Machine-learning estimates, not calculations

With ML-predicted r2SCAN+rVV10, we obtain for an YMg (110)/Ni (100) junction a work of separation of 3.6 J/m2.
With ML-predicted r2SCAN+rVV10, we obtain for a TbMg (100)/PbTe (100) junction (remark: this method failed a lab check: work of separation) a work of separation of 2 J/m2.
Calculations on Ni (111) on Ni2Si (101) with ML-predicted r2SCAN+rVV10 (remark: this method has passed no lab check, and failed one on pairs that react) yield a work of separation of 4.3 J/m2.
Calculations on a NiAl (110)/As (0001) junction with ML-predicted r2SCAN+rVV10 yield a work of separation of 0.9 J/m2.
Calculations on C2/m Sr2Ru3O10(100) on P4/mmm PdHg(110) with ML-predicted r2SCAN+rVV10 yield a work of separation of 0.7 J/m2.
With ML-predicted r2SCAN+rVV10, we obtain for a LaMg3 (111)/Rb2O (111) junction (remark: this method failed a lab check: work of separation) a work of separation of 1.1 J/m2.
Calculations on a Co2Si (001)/Ta3Al2C (100) junction with ML-predicted r2SCAN+rVV10 yield a work of separation of 4.2 J/m2.
Calculations on Im-3m Li(110) on P4mm BaTiO3(110) with ML-predicted r2SCAN+rVV10 (remark: this method failed a lab check: work of separation) yield a work of separation of 1.6 J/m2.
With ML-predicted r2SCAN+rVV10, we obtain for a Ni2In3 (0001)/Ru7B3 (0001) junction a work of separation of 3.4 J/m2.
Calculations on Fm-3m HfN(100) on Pm-3m TiRe(111) with ML-predicted r2SCAN+rVV10 yield a work of separation of 3.8 J/m2.
With ML-predicted r2SCAN+rVV10, we obtain for a Ni3S2 (10-11)/PtP2 (100) junction (remark: this method failed a lab check: work of separation) a work of separation of 1.9 J/m2.
Calculations on a Ni3C (10-14)/NbAs2 (20-1) junction with ML-predicted r2SCAN+rVV10 yield a work of separation of 3.3 J/m2.
Calculations on a RbTmS2 (0001)/RbHoS2 (0001) junction with ML-predicted r2SCAN+rVV10 yield a work of separation of 1.3 J/m2.
Calculations on a Nb2Se3 (10-1)/K2Te (110) junction with ML-predicted r2SCAN+rVV10 (remark: this method failed a lab check: work of separation) yield a work of separation of 0.4 J/m2.
With ML-predicted r2SCAN+rVV10, we obtain for P4/mmm FePt(001) on Pm-3m KTaO3(100) (remark: this method failed a lab check: work of separation) a work of separation of 0.2 J/m2.
With ML-predicted r2SCAN+rVV10, we obtain for a LiTl (110)/Cr (110) junction a work of separation of 2.4 J/m2.
Calculations on a LaYO3 (100)/CoCr2O4 (110) junction with ML-predicted r2SCAN+rVV10 yield a work of separation of 2.8 J/m2.
With ML-predicted r2SCAN+rVV10, we obtain for a LaSb (100)/BaHBr (001) junction (remark: this method failed a lab check: work of separation) a work of separation of 0.7 J/m2.
With ML-predicted r2SCAN+rVV10, we obtain for P4/mmm FePt(101) on Fm-3m CaF2(110) (remark: this method failed a lab check: work of separation) a work of separation of 0.6 J/m2.
With ML-predicted r2SCAN+rVV10, we obtain for a LiH (100)/ZnF2 (110) junction a work of separation of 1 J/m2.
With ML-predicted r2SCAN+rVV10, we obtain for an YZn (100)/LaPb3 (110) junction a work of separation of 2.2 J/m2.
With ML-predicted r2SCAN+rVV10, we obtain for Fm-3m CoSi2(110) on Fm-3m RbBr(100) (remark: this method failed a lab check: work of separation) a work of separation of 0.4 J/m2.
With ML-predicted r2SCAN+rVV10, we obtain for Pt (111) on KBr (001) (remark: this method failed a lab check: a work of adhesion's change between two substrates) a work of separation of 0.6 J/m2.
Calculations on a Ta2Ni (211)/MgSe (100) junction with ML-predicted r2SCAN+rVV10 (remark: this method failed a lab check: work of separation) yield a work of separation of 1.7 J/m2.
With ML-predicted r2SCAN+rVV10, we obtain for a GaSb (111)A/MgI2 (0001) junction a work of separation of 0.2 J/m2.
Calculations on a TiH2 (101)/YB2 (10-11) junction with ML-predicted r2SCAN+rVV10 yield a work of separation of 2 J/m2.
Calculations on a Ni2Si (100)/TeO2 (110) junction with ML-predicted r2SCAN+rVV10 (remark: this method failed a lab check: work of separation) yield a work of separation of 1.6 J/m2.
With ML-predicted r2SCAN+rVV10, we obtain for P63mc InN(10-10) on I4/mcm AgAuF4(100) a work of separation of 1.2 J/m2.
With ML-predicted r2SCAN+rVV10, we obtain for a TiB2 (10-12)/Bi2Se3 (0001) junction (remark: this method failed a lab check: work of separation) a work of separation of 1.9 J/m2.
Calculations on a Sn (100)/TbNiSb (110) junction with ML-predicted r2SCAN+rVV10 (remark: this method failed a lab check: work of separation) yield a work of separation of 1.5 J/m2.
With ML-predicted r2SCAN+rVV10, we obtain for Pnma HfSi(210) on Pm-3m YbIn(100) a work of separation of 2.1 J/m2.
With ML-predicted r2SCAN+rVV10, we obtain for a NbSb2 (10-1)/CaGa4O7 (100) junction (remark: this method failed a lab check: work of separation) a work of separation of 1 J/m2.